Rough figures, taken from calculations and perturbed at random

monoclinic HfO2, In on Hf's site next to Sc on Hf's site
functional: approximate HSE06
energy of the 0/-1 transition above the valence band top: 0.41 eV

β-Ga2O3, Zn-on-Ga substitution in the first coordination shell of C at a site normally held by O
functional: approximate HSE06
+3/0 charge-state transition energy above the VBM: 2.85 eV